Estimated by a model fitted to DFT

ML-HSE run on 4H-SiC, Ag_Si-Al_Si (remark: shallow levels aren't counted) finished: transition level above valence band (-3/-4) = 2.99 eV
ML-HSE run on baddeleyite-type HfO2, Be_Hf-C_O finished: binding energy (positive if they attract) (Be_Hf(-2) + C_O(-2) → Be_Hf–C_O(-4)) = -0.96 eV
ML-estimated HSE run on α-Al2O3 [R-3c], Li on Al's site next to Mg on Al's site finished: binding energy (positive if they attract) (Fermi level at mid-gap) = -0.99 eV